## orthorhombic Zn3Pt2Sr3 (Cmcm)
ML-r²SCAN results
volume per atom: 24.8 Å3/atom